Estimated by a model fitted to DFT

| Formula | Space group | System | Functional | Result |
|---|---|---|---|---|
| monoclinic HfO2 | P21/c | interstitial F atom with a single La atom replacing Hf as its nearest neighbour | estimated HSE06 | fixed-charge binding energy (q = +1) 1.68 eV |
| CuAu-I ordered InGaAs2 | P-4m2 | Ca substituting for In next to interstitial C, an ordered alloy | surrogate HSE06 | neutral-state association energy 0.96 eV |
| HfZrO4 | Pc | one W atom in place of a host Hf atom with the Mn_i defect as its nearest neighbour, an ordered alloy | surrogate HSE06 | stabilization energy of the pair in W_Hf(+2) + Mn_i(+1) → W_Hf–Mn_i(+3) 0.5 eV |
| bixbyite In2O3 | - | single Se atom replacing O and a single O interstitial side by side | ML-estimated HSE06 | energy gain upon Se_O(+2) + O_i(0) → Se_O–O_i(+2) 1.59 eV |